Estimates from a network trained on simulations for possibly hypothetical materials (not calculations)

We ran ML-DFT-r2SCAN on CoNi₃Pd₄ in I4/mmm and found that its plasma frequency is 6.0 eV. When SrHPO₃·H₂O in P2₁/c is calculated with ML-r2SCAN+rVV10, the mean electron effective mass is 1.7 electron masses. We ran ML-DFT-r2SCAN on NbLa deposited on amorphous ZrO₂ (remark: a learned potential made the glass) and found that its unrelaxed work of separation is 3.4 J/m². We ran ML-DFT-r2SCAN on Sr2Ga4InSb3 in P-4m2 and found that its bulk modulus is 46 GPa. We ran ML-r2SCAN+rVV10 on melt-quenched amorphous 57TeO₂-27BaO-16SiO₂ (mol%) (remark: a learned potential made the glass) and found that its formation energy is -1.9 eV/atom. We ran ML-r2SCAN+rVV10 on Ru(0001) on BaO(001) (rock salt structure) (remark: this method failed a lab check) and found that its work of separation is 1.0 J/m². When a neutral Pd vacancy defect (Vac_Pd) in AgPd₃O₄ in P4₂/m (Pd-rich) is calculated with ML-r2SCAN+rVV10, the formation energy is 2.1 eV. When C₃₆H₃₀Br₂MnO₂P₂ in P1 is calculated with ML-DFT-HSE06, the predicted band gap is 3.6 eV. We ran ML-r2SCAN with HSE06 band edges on Bi on Ag's site in La2Ag15Bi3O15 in P-1 (remark: further charges may be stable) and found that its transition level above valence band (0/-1) is 2.1 eV. We ran ML-HSE06+SOC on the interface of HgTe with CdSTe (62.5% Te), pseudomorphic on CdTe(001) (remark: this method failed a lab check) and found that its hole barrier from the first layer into the second is 0.5 eV. We ran ML-r2SCAN+rVV10 on melt-quenched amorphous S₁₀Sn₅Se₈₅ (remark: a learned potential made the glass) and found that its Young's modulus is 12 GPa. When Y₆Mg₅Ga in Cmmm is calculated with ML-DFT-r2SCAN, the formation energy is -0.2 eV per atom.